Approximate values: calculated results with some random noise added.

Result for In0.875Al0.125Sb/In0.5625Al0.375Ga0.0625Sb on In0.875Al0.125Sb(001), approximate HSE06+SOC level, VBO (first layer relative to the second layer): -0.01 eV.
Within the approximate r2SCAN+rVV10 with HSE06 band edges approximation, the CBO (top layer relative to the bottom layer) for Mo0.25W0.75S2 on HfSeS takes the value about 0.7 eV.
For F-43m GaN(111)A on 4H SiC(0001)B, the approximate r2SCAN+rVV10 with HSE06 band edges CBO (film relative to the substrate) is about -0.22 eV.
For a film of orthorhombic Bi2TeO5(100) on cubic rubidium selenide (110), approximate r2SCAN+rVV10 with HSE06 band edges gives the VBO (film relative to the substrate) as -1.23 eV.
Approximate r2SCAN+rVV10 with HSE06 band edges VBO (bottom layer relative to the top layer) for Mo0.75W0.25Se2 on SnS (remark: this method failed a lab check: barrier for holes): 0.41 eV.
We report the approximate HSE06+SOC segregation energy relative to the bulk for a-Ti0.50Si0.50/Si interface model 21 with Se_Si in plane 3 (site 2, 4 Si in the first shell) as about -1.47 eV.
The approximate r2SCAN data give the three-dimensional migration energy for argon diffusing interstitially in garnet Y3Al5O12 (q=0) (remark: In r2SCAN a form with the displaced host atom further from the guest, or the host further rearranged, lies up to 0.5 eV below the lowest compact form) as 0.65 eV.
What does approximate HSE06 give for the band offset shift (Si0.75Ge0.25 − Si) of O_i at the Si0.75Ge0.25/Si(110) heterointerface (incorporated dose: 1.19x10^14 at/cm2) (remark: the alloy is an ordered stand-in)? about 0.00 eV.
The entry for Se for Ge in plane 5 (site 4, with 3 Ge and 1 Si as neighbours) at a contact of amorphous Ti0.33(Si,Ge)0.67 on Si0.5Ge0.5, sample 4 records the approximate r2SCAN (VASP, relaxed) segregation energy relative to the bulk as about -0.43 eV.
